We study NaNi2Se2, whose ML-estimated room-temperature resistivity is 200 μΩ cm.
We study YGe6, whose ML-estimated hardness is 3.16 gigapascals.
We study K2InP2, whose ML-estimated phonon thermal conductivity is 0.52 W/(m K).
We study Dy2GeSe5, whose ML-estimated energy gap is 0.93 eV.
We study P-3m1 HfBe2Sb2, whose ML-estimated phonon thermal conductivity is 11.6 W/(m K).
We study LiPrTe2 (space group R-3m), whose ML-estimated a lattice parameter is 0.3952 nm.
We study AgIn0.8Sn0.2O2, whose ML-estimated energy gap is 2.85 eV.
We study KHo2Cu0.8Ag0.2Se4, whose ML-estimated energy gap is 1.80 eV.